Estimates for ideal, clean interfaces

## ferroelectric orthorhombic HfO2(100) on a cubic K2PtCl6(100) substrate
surrogate r²SCAN+rVV10 results
work of separation (WoS): 0.33 J m⁻²

## face-centered cubic Au(111) on an orthorhombic SrZnO2(001) substrate
surrogate r²SCAN+rVV10 results
remark: this method failed a lab check: work of separation
work of separation (WoS): 1.13 J m⁻²

## orthorhombic Si2N2O(010) on a cubic InSb(100) substrate
surrogate r²SCAN+rVV10 results
work of separation (WoS): 1.22 J m⁻²

## orthorhombic Na2PtO2(011) on a tetragonal CuAlS2(110) substrate
surrogate r²SCAN+rVV10 results
work of separation (WoS): 0.77 J m⁻²

## film of TiN(001) on Pd2Si(10−11)
surrogate r²SCAN+rVV10 results
remark: this method has passed no lab check, and failed one on pairs that react
interfacial cleavage energy: 1.59 J m⁻²

## Fm-3m PaAs(100) on Pm-3m CsPbBr3(100)
surrogate r²SCAN+rVV10 results
remark: this method failed a lab check: work of separation
work of separation (WoS): 1.1 J m⁻²

## Immm Na2PtO2(010) on Fm-3m MnO(100)
surrogate r²SCAN+rVV10 results
work of separation (WoS): 1.45 J m⁻²

## Fm-3m VN(100) on Fm-3m Fe3Al(100)
surrogate r²SCAN+rVV10 results
work of separation (WoS): 4.88 J m⁻²

## Fm-3m TiN(100) on P63/mmc K3Bi(10-11)
surrogate r²SCAN+rVV10 results
remark: this method failed a lab check: work of separation
work of separation (WoS): 0.43 J m⁻²

## full-Heusler Co2FeAl(110) on a hexagonal MoSe2(0001) substrate
surrogate r²SCAN+rVV10 results
remark: this method failed a lab check: work of separation
work of separation (WoS): 1.11 J m⁻²

## face-centered cubic Au(111) on a β-TeO3(10-11) substrate
surrogate r²SCAN+rVV10 results
remark: this method failed a lab check: work of separation
work of separation (WoS): 1.4 J m⁻²

## monoclinic TiO(20-1) on a tetragonal LaOCl(001) substrate
surrogate r²SCAN+rVV10 results
remark: this method failed a lab check: work of separation
work of separation (WoS): 0.61 J m⁻²

## P4/mmm TiAl(110) on P6/mmm YSi2(11-20)
surrogate r²SCAN+rVV10 results
work of separation (WoS): 2.35 J m⁻²

## orthorhombic YSi(001) on an orthorhombic AgCuS(100) substrate
surrogate r²SCAN+rVV10 results
remark: this method failed a lab check: work of separation
work of separation (WoS): 2.02 J m⁻²

## CsCl-type TiTc(111) on a monoclinic YNbO4(22-1) substrate
surrogate r²SCAN+rVV10 results
remark: this method failed a lab check: work of separation
work of separation (WoS): 1.69 J m⁻²

## CaF2-type NiSi2(111) on a L12 ScRh3(100) substrate
surrogate r²SCAN+rVV10 results
work of separation (WoS): 4.59 J m⁻²

## CaF2-type NiSi2(111) on a tetragonal CaMoO4(112) substrate
surrogate r²SCAN+rVV10 results
remark: this method failed a lab check: work of separation
work of separation (WoS): 0.84 J m⁻²

## trigonal SrMg2As2(10-11) on an orthorhombic AgCuS(100) substrate
surrogate r²SCAN+rVV10 results
work of separation (WoS): 0.71 J m⁻²

## face-centered cubic Al(111) on a trigonal MgAl2C2(0001) substrate
surrogate r²SCAN+rVV10 results
remark: this method failed a lab check: work of separation
work of separation (WoS): 1.34 J m⁻²

## rhombohedral CuGaO2(01-12) on a cubic SnF3(110) substrate
surrogate r²SCAN+rVV10 results
work of separation (WoS): 0.58 J m⁻²

## cubic ZrC(100) on a cubic Rb2O(111) substrate
surrogate r²SCAN+rVV10 results
remark: this method failed a lab check: work of separation
work of separation (WoS): 0.4 J m⁻²

## face-centered cubic Pb(110) on a hexagonal Zr3Al3C5(0001) substrate
surrogate r²SCAN+rVV10 results
work of separation (WoS): 1.4 J m⁻²

## film of Ca(111) on NiSi2(111)
surrogate r²SCAN+rVV10 results
remark: this method has passed no lab check, and failed one on pairs that react
interfacial cleavage energy: 2.71 J m⁻²

## film of Co(0001) on polar orthorhombic hafnia-type HfO2(110)
surrogate r²SCAN+rVV10 results
remark: this method failed a lab check: a work of adhesion's change between two substrates
interfacial cleavage energy: 1.75 J m⁻²